Machine-learning estimates.

K dissolved in Ir at 700 K
functional: ML-r²SCAN
segregation free energy at grain boundaries (ΔF_seg): -2.11 eV

Hg dissolved in Ag at 400 K
functional: ML-r²SCAN
segregation free energy at grain boundaries (ΔF_seg): -0.15 eV

Cl dissolved in Pd at 500 K
functional: ML-r²SCAN
segregation free energy at grain boundaries (ΔF_seg): -0.89 eV

Be dissolved in W at 600 K
functional: ML-r²SCAN
segregation free energy at grain boundaries (ΔF_seg): -1.86 eV

Mn dissolved in Ni at 800 K
functional: ML-r²SCAN
segregation free energy at grain boundaries (ΔF_seg): -0.21 eV

Ti in Cu at 700 K
functional: ML-r²SCAN
segregation free energy at grain boundaries (ΔF_seg): -0.43 eV

N in Ni at 500 K
functional: ML-r²SCAN
segregation free energy at grain boundaries (ΔF_seg): -0.89 eV

Sb dissolved in Co at 500 K
functional: ML-r²SCAN
segregation free energy at grain boundaries (ΔF_seg): -0.69 eV

Mn dissolved in Rh at 850 K
functional: ML-r²SCAN
segregation free energy at grain boundaries (ΔF_seg): -0.12 eV

F dissolved in Au at 800 K
functional: ML-r²SCAN
segregation free energy at grain boundaries (ΔF_seg): -0.43 eV

Ti in Co at 600 K
functional: ML-r²SCAN
segregation free energy at grain boundaries (ΔF_seg): -0.36 eV

N dissolved in Ru at 450 K
functional: ML-r²SCAN
segregation free energy at grain boundaries (ΔF_seg): -1.19 eV